Approximate values: calculated results with some random noise added.

The approximate DFT-r2SCAN result for the segregation energy at the deepest site of Br solute in Ni at 500 K is about -1.54 eV.
Approximate DFT-r2SCAN migration barrier (in all three dimensions) for diffusion of interstitial Hf in zincblende ZnS (F-43m, charge state +2): 0.93 eV.
In this work, the binding energy (positive if they attract) (between neutral defects) for Si_Ge–V_Ge in tetragonal GeO2 (remark: the host may rearrange around Si_Ge–v_Ge(0); Si_Ge–v_Ge can rearrange into a lower defect; v_Ge(0) can rearrange into a lower defect; the host may rearrange around v_Ge(0); v_Ge can rearrange into a lower defect) at the approximate DFT-HSE06 level is about -0.08 eV.
In the case of C on O's site next to Ga on Al's site in alpha-Al2O3 (R-3c), the binding energy (positive if they attract) (between neutral defects) from approximate DFT-HSE06 is 0.77 eV.
When AlAs on (001) GaAs with Te substitution for As at the interface (0.78×10¹⁴ per cm²) is treated with approximate DFT-r2SCAN, the segregation energy (from the interior of AlAs) is 0.0 eV.
Estimated metastable transition level below conduction band (-1/-2) for C_Al–H_i in α-Al2O3 (R-3c) (remark: C_Al–H_i(-2) has rearranged away from the named sites) (approximate DFT-HSE06): about 2.64 eV.
For a Σ5(310) grain boundary in Mo with C in hole 1 and C in hole 3 and S for its roomy atom and S for its tight atom, in a 3-fold cell, we find the approximate DFT-r2SCAN segregation energy per defect to be -1.4 eV.
Approximate DFT-HSE06 predicts the binding energy (positive if they attract) (F_O(-1) + P_Si(-1) → F_O–P_Si(-2)) for F on O's site next to P on Si's site in alpha-quartz SiO2 (P3221) to be about 0.45 eV.
In this work, the binding energy (positive if they attract) (O_N(+1) + v_N(+3) → O_N–v_N(+4)) for O_N–V_N in GaN at the approximate DFT-r2SCAN level is about -0.72 eV.
For F_O–Li_Mg in MgO, approximate DFT-r2SCAN gives the lowest energy found relative to the nearest pair (charge 0, 4.7 Å apart) as 0.35 eV.
Approximate DFT-r2SCAN | Ta migration by the vacancy mechanism in NiSi2 (Fm-3m, fluorite-type, on Ni's site, paired with a vacancy of Ni) (remark: In r2SCAN the search met a form with two or more host atoms on other elements' sites, 1.7 eV under the path's top) | migration barrier (in all three dimensions) | 3.08 eV
The approximate DFT-r2SCAN result for the lowest energy found relative to the nearest pair (charge 0, 3.08 Å apart) of C_N–Si_Al in AlN is about 0.9 eV.
For reference, the approximate DFT-HSE06 metastable transition level below conduction band (+1/0) for Cl_O–Cl_O in alpha-Al2O3 (R-3c) is 1.29 eV.
The approximate DFT-r2SCAN data give the migration barrier (within the (0 0 1) plane) for diffusion of interstitial Zn in 4H-SiC (P63mc, charge state 0) as about 1.3 eV.
Approximate DFT-r2SCAN | Sb_Ge–Si_Ge in Ge | lowest energy found relative to the nearest pair (charge +1, 5.68 Å apart) | -0.13 eV
Density functional theory with approximate DFT-r2SCAN puts the segregation energy (from the interior of Si) for S in place of Ge or Si at the interface of Si0.5Ge0.5 on Si(001) (0.84×10¹⁴ per cm²) (remark: the alloy is an ordered stand-in) at -0.04 eV.
